# Estimates from a network trained on simulations for real and hypothetical materials (not first-principles results)

Formula & Symmetry & Functional & ε_2^inter(0.5 eV) \\
\hline
Ba10Si21Ag3Sn2 & I41md & ML-DFT-r2SCAN & 31.3 \\
Zr3Te2S & P-3m1 & ML-r2SCAN+rVV10 & 54 \\
Pd3Ni4CuTi8 & Pmm2 & ML-DFT-r2SCAN & 91 \\
Th4TeIr2Pd4Ru2Pt3 & P-3m1 & ML-DFT-r2SCAN & 47 \\